Estimates for ideal, clean interfaces

According to surrogate r2SCAN+rVV10, the hexagonal Mg (10-10)/tetragonal Ni2B (101) interface has an interfacial work of separation of 3 J/m2.
At the surrogate r2SCAN+rVV10 level, the trigonal Ti3O (10-10)/α-CdP2 (010) interface (remark: this method failed a lab check: work of separation) shows an interfacial work of separation of 2.7 J/m2.
At the surrogate r2SCAN+rVV10 level, the trigonal SnS2 (0001)/cubic SiC2N4 (111) interface shows an interfacial work of separation of 0.3 J/m2.
At the surrogate r2SCAN+rVV10 level, the CsCl-type NdZn (110)/fcc Au (100) interface shows an interfacial work of separation of 2.9 J/m2.
According to surrogate r2SCAN+rVV10, the AlB2-type YSi2 (10-10)/cubic Cu3Au (110) interface has an interfacial work of separation of 2.7 J/m2.
At the surrogate r2SCAN+rVV10 level, the cubic SrMg (111)/hexagonal Ta5N6 (0001) interface shows an interfacial work of separation of 2.2 J/m2.
According to surrogate r2SCAN+rVV10, the cubic NbC (100)/cubic NiAl (110) interface has an interfacial work of separation of 2 J/m2.
At the surrogate r2SCAN+rVV10 level, the α-Al (110)/anti-ThCr2Si2-type La2BiO2 (101) interface shows an interfacial work of separation of 1.3 J/m2.
According to surrogate r2SCAN+rVV10, the cubic K2O (110)/cubic CeO2 (110) interface has an interfacial work of separation of 1.3 J/m2.
At the surrogate r2SCAN+rVV10 level, the L21 Co2MnGe (110)/CsCl-type LiTl (100) interface shows an interfacial work of separation of 2 J/m2.
According to surrogate r2SCAN+rVV10, the orthorhombic Ag3Sn (100)/cubic Fe3O4 (111) interface has an interfacial work of separation of 2 J/m2.
According to surrogate r2SCAN+rVV10, the rhombohedral HgIn (01-12)/hexagonal Nb3Se4 (10-10) interface has an interfacial work of separation of 1.2 J/m2.
According to surrogate r2SCAN+rVV10, the trigonal TiSe2 (0001)/α-Ti3AlC2 (0001) interface has an interfacial work of separation of 2.9 J/m2.
According to surrogate r2SCAN+rVV10, the rhombohedral Bi2Te3 (0001)/rhombohedral InGaZnO4 (11-20) interface has an interfacial work of separation of 0.4 J/m2.
At the surrogate r2SCAN+rVV10 level, Pnma CaTiO3(010) on I-42m Cu2WS4(001) shows an interfacial work of separation of 0.5 J/m2.
At the surrogate r2SCAN+rVV10 level, Pmn21 TaIrTe4(001) on P4/nmm CuMnAs(100) shows an interfacial work of separation of 0.9 J/m2.
According to surrogate r2SCAN+rVV10, the tetragonal CuGaTe2 (103)/orthorhombic Na2PtO2 (011) interface has an interfacial work of separation of 0.6 J/m2.
According to surrogate r2SCAN+rVV10, a Na (110)/N-ended TaN (10−12) (tungsten carbide type) stack (remark: this method has passed no lab check, and failed one on pairs that react) has an interfacial work of separation of 1.4 J/m2.
According to surrogate r2SCAN+rVV10, the cubic AlP (110)/tetragonal Cu2ZnGeS4 (110) interface has an interfacial work of separation of 1 J/m2.
According to surrogate r2SCAN+rVV10, the CsCl-type NdHg (111)/α-Al (100) interface has an interfacial work of separation of 1.9 J/m2.
According to surrogate r2SCAN+rVV10, Fm-3m Tl2PtCl6(111) on Fm-3m Rb2Te(111) has an interfacial work of separation of 0.3 J/m2.
At the surrogate r2SCAN+rVV10 level, Fm-3m LuS(100) on P63/mmc WS2(0001) (remark: this method failed a lab check: work of separation) shows an interfacial work of separation of 0.9 J/m2.
At the surrogate r2SCAN+rVV10 level, the rhombohedral AlF3 (01-12)/rhombohedral SrZrN2 (10-14) interface shows an interfacial work of separation of 0.6 J/m2.
At the surrogate r2SCAN+rVV10 level, R-3m HgIn(01-12) on P63/mmc MoTe2(0001) (remark: this method failed a lab check: work of separation) shows an interfacial work of separation of 0.5 J/m2.